compound  space group  case  functional  remark  result
stibiocolumbite (NbSbO4)  -  selenium-for-antimony substitution, in the growth that favours it most  ML-r2SCAN with HSE06 band edges  further charges may be stable  formation energy for EF in the middle of the band gap 1.0 eV
LiBaAs  P4/nmm  -  ML-r2SCAN  -  estimated bandgap energy 0.9 eV